| crystal | symmetry | system | functional | result |
|---|---|---|---|---|
| BaAg₅TaO₆ | P3̄1c | - | ML-DFT-r2SCAN | predicted least direct gap 1.35 eV |
| Y2SiNiO6 | P-1 | at 300 K | ML-r2SCAN+U | lattice thermal conductivity (c) 4.5 W/(m K) |
| Fr₆KRb₂Na₃Cr₄H₂₄ | P3̄m1 | - | ML-DFT-r2SCAN | distance to the next conduction band 0.25 eV |
| O₆H₄N₂S₃ | Cc | - | ML-r2SCAN with spin–orbit coupling | conduction spin splitting 0.0 meV |
| Y₂MgRhO₆ | P2₁/c | - | ML-DFT-r2SCAN | predicted gap slope with log volume 0.90 eV |
| K₄UO₂(CO₃)₃ | Cc | - | ML-r2SCAN with spin–orbit coupling | valence spin splitting 5.18 meV |
| CsEu₂HBr₆ | Cmcm | - | ML-r2SCAN+rVV10 | formation energy with spin-orbit coupling -1.87 eV/atom |
| BeCrIO₆ | P312 | - | ML-DFT-r2SCAN | cohesive energy 4.36 eV/atom |